A fitted model's guesses for known or invented materials (not calculations)

When the (110) facet of dysprosium aluminum sulfide Dy₃AlS₆ (space group Cmc2₁, No. 36) (from the bulk band edges) is calculated with ML-HSE06 (remark: 4f levels left out), the ionization energy is 6.42 eV.

We ran ML-r2SCAN+rVV10 on the rubidium gadolinium manganese sulfide RbGdMnS₃ (space group Cmcm, No. 63) and found that its predicted band gap is 2.06 eV.

When amorphous Ge13S87 is calculated with ML-r2SCAN+D3 (remark: a learned potential made the glass), the predicted gap without tail states is 2.48 eV.

When the (11-20) facet of lithium cobalt rhodium oxide LiCo₂Rh₃O₈ (space group R3m, No. 160) is calculated with ML-r2SCAN+U, the ionization energy is 5.19 eV.

We ran an ML model of a dielectric-dependent hybrid + SOC on CaSnO₃/Ba₀.₅Pb₀.₅TiO₃ on a (001) SrZr₀.₂₅Sn₀.₇₅O₃ substrate (remark: this method failed a lab check) and found that its hole barrier from the first layer into the second is -1.57 eV.

We ran ML-r2SCAN on Hf3Ti3Cu4B4 (space group Cmmm) and found that its plasma energy in r2SCAN is 3.00 eV.

We ran ML-r2SCAN+rVV10 on the bismuth selenide Bi₇Se (space group Cm, No. 8) and found that its plasma frequency is 2.33 eV.

When La₂O₃–MgO–GeO₂–SnO₂ glass (23.5 mol% La₂O₃, 27.2 mol% MgO, 24.7 mol% GeO₂, 24.7 mol% SnO₂) is calculated with ML-r2SCAN+rVV10 (remark: a learned potential made the glass), the Young's modulus is 92 GPa.

We ran ML-r2SCAN on intermetallic SrPdAl₃ (space group I4mm, No. 107) and found that its phonon-limited resistivity at 300 K is 14.1 μΩ cm.

When a dilute N solute on V's site in V (space group P63/mmc) is calculated with ML-r2SCAN+rVV10, the heat of solution from its element is 0.87 eV.

When Ge₂H₂CdIN₃S (space group P1, No. 1) is calculated with ML-r2SCAN+rVV10, the energy of formation is -0.35 eV/atom.

When a Pd₃Ti/a-SiO₂ gate stack is calculated with ML-r2SCAN (remark: a learned potential made the glass), the unrelaxed work of separation is 0.64 J/m².